Estimated by a model fitted to DFT

ThNi₂(10-11) [P6/mmm] on CaCN₂(01-12) [R-3m] by ML-estimated r2SCAN+rVV10 (remark: this method failed a lab check: work of separation) → work of separation 1.05 J/m²
Fm-3m PrH2(111) on Pnma Cr3C(001) by ML-estimated r2SCAN+rVV10 → work of separation 2.82 J/m²
LaCu₂(10-11) [P6/mmm] on ScGe(001) [Cmcm] by ML-estimated r2SCAN+rVV10 → work of separation 1.92 J/m²
RbN₃(001) [I4/mcm] on CuI(110) [F-43m] by ML-estimated r2SCAN+rVV10 → work of separation 0.46 J/m²
ZrO₂(110) [Fm-3m] on BaI₂(100) [Pnma] by ML-estimated r2SCAN+rVV10 → work of separation 0.43 J/m²
Ti₅Se₄(110) [I4/m] on RbTmO₂(10-11) [R-3m] by ML-estimated r2SCAN+rVV10 (remark: this method failed a lab check: work of separation) → work of separation 1.05 J/m²
YSi₂(11-20) [P6/mmm] on Nb(111) [Im-3m] by ML-estimated r2SCAN+rVV10 → work of separation 3.1 J/m²
ThN(100) [Fm-3m] on Sr₃GeO(010) [Pnma] by ML-estimated r2SCAN+rVV10 (remark: this method failed a lab check: work of separation) → work of separation 1.2 J/m²
TiGe₂(111) [Fddd] on Ru₂Si(001) [Pnma] by ML-estimated r2SCAN+rVV10 → work of separation 3.66 J/m²
Li(110) deposited on Ni₂Si(210) (Co2Si structure) by ML-estimated r2SCAN+rVV10 (remark: this method has passed no lab check, and failed one on pairs that react) → work of separation 2.35 J/m²
AlB₂(0001) [P6/mmm] on YGa₂(10-11) [P6/mmm] by ML-estimated r2SCAN+rVV10 → work of separation 2.22 J/m²
GdSb(100) [Fm-3m] on Nb₅Se₄(100) [I4/m] by ML-estimated r2SCAN+rVV10 → work of separation 1.07 J/m²
Imma BaAg2(011) on Cmmm Ta5B6(010) by ML-estimated r2SCAN+rVV10 → work of separation 2.22 J/m²
AlInN₂(010) [Pmc2₁] [wurtzite (10-10)] on BaCO₃(001) [Pnma] by ML-estimated r2SCAN+rVV10 → work of separation 1.24 J/m²
PtSn₂(110) [Fm-3m] on TiO(001) [C2/m] by ML-estimated r2SCAN+rVV10 → work of separation 1.83 J/m²
NbAs(103) [I4₁md] on BaSe(100) [Fm-3m] by ML-estimated r2SCAN+rVV10 (remark: this method failed a lab check: work of separation) → work of separation 0.57 J/m²
ZrMo₂(110) [Fd-3m] on NaI(100) [Fm-3m] by ML-estimated r2SCAN+rVV10 (remark: this method failed a lab check: work of separation) → work of separation 0.84 J/m²
Hf(0001) [P6₃/mmc] on Zr₂Si(001) [I4/mcm] by ML-estimated r2SCAN+rVV10 → work of separation 3.65 J/m²
TmAu(110) [Pm-3m] on NbSe₃(001) [P2₁/m] by ML-estimated r2SCAN+rVV10 → work of separation 2.14 J/m²
Tl(0001) deposited on SrHfO₃(001) (orthorhombic perovskite structure) by ML-estimated r2SCAN+rVV10 (remark: this method failed a lab check: a work of adhesion's change between two substrates) → work of separation 0.62 J/m²
Pn-3m Ag2O(110) on F-43m CdTe(110) by ML-estimated r2SCAN+rVV10 → work of separation 1.24 J/m²
MoC(10-10) [P-6m2] on MgBe₂N₂(10-11) [P-3m1] by ML-estimated r2SCAN+rVV10 (remark: this method failed a lab check: work of separation) → work of separation 1.03 J/m²
FePt(101) [P4/mmm] on TaC(100) [Fm-3m] by ML-estimated r2SCAN+rVV10 → work of separation 2.34 J/m²
GaN(110) [F-43m] on Ba₂ZnAs₂(010) [Ibam] by ML-estimated r2SCAN+rVV10 → work of separation 0.87 J/m²
MnAl(001) [P4/mmm] on PbSe(110) [Fm-3m] by ML-estimated r2SCAN+rVV10 (remark: this method failed a lab check: work of separation) → work of separation 1.46 J/m²
Nb(110) [Im-3m] on MoP(10-11) [P-6m2] by ML-estimated r2SCAN+rVV10 → work of separation 4.56 J/m²
Pt₂Si(101) [I4/mmm] on RbErO₂(0001) [R-3m] by ML-estimated r2SCAN+rVV10 (remark: this method failed a lab check: work of separation) → work of separation 0.5 J/m²
TaNi₃(001) [Pmmn] on Si₂N₂O(100) [Cmc2₁] by ML-estimated r2SCAN+rVV10 (remark: this method failed a lab check: work of separation) → work of separation 2.85 J/m²
AgMg(110) deposited on Si₃N₄(0001) (β-silicon nitride structure) by ML-estimated r2SCAN+rVV10 (remark: this method failed its lab check) → work of separation 1.72 J/m²
NbB₂(0001) [P6/mmm] on NbB(010) [Cmcm] by ML-estimated r2SCAN+rVV10 → work of separation 5.01 J/m²
I41/amd NbBO4(100) on I4/mmm Sr2TiO4(110) by ML-estimated r2SCAN+rVV10 → work of separation 1.84 J/m²
Sn(101) [I4₁/amd] on ScGe₂(010) [Cmcm] by ML-estimated r2SCAN+rVV10 → work of separation 1.61 J/m²